ML estimates.

When Ti2CoAgC (space group #44) is calculated with ML-r²SCAN, the stiffness coefficient c13 is 96 GPa.
When MgNiC2 (space group #38) is calculated with ML-r²SCAN, the stiffness coefficient c13 is 73 GPa.
When Hf3Ni2Cu3 (space group #189) is calculated with ML-r²SCAN, the stiffness coefficient c13 is 118 GPa.
When SrMnSi3 (space group I4mm) is calculated with ML-r²SCAN, the stiffness coefficient c13 is 43 GPa.
We ran ML-r2SCAN+rVV10 on BaGa2Se2S2 (space group #66) and found that its stiffness coefficient c13 is 19 GPa.
We ran ML-r²SCAN on YbGe2Ni2 (space group #139) and found that its stiffness coefficient c13 is 90 GPa.
When Ta2Pd3Cu3 (space group Pmmm) is calculated with ML-r²SCAN, the stiffness coefficient c13 is 170 GPa.
When TiTaC (space group #164) is calculated with ML-r²SCAN, the stiffness coefficient c13 is 94 GPa.
We ran ML-r2SCAN+U on Zn2InTa2O8 (space group #2) and found that its stiffness coefficient c13 is 94 GPa.
When Ge7TiO16 (space group P1) is calculated with ML-r²SCAN, the stiffness coefficient c13 is 18 GPa.
When La7NiPd3Au3 (space group #46) is calculated with ML-r²SCAN, the stiffness coefficient c13 is 51 GPa.
We ran ML-r²SCAN on Sc9Se2 (space group #36) and found that its stiffness coefficient c13 is 40 GPa.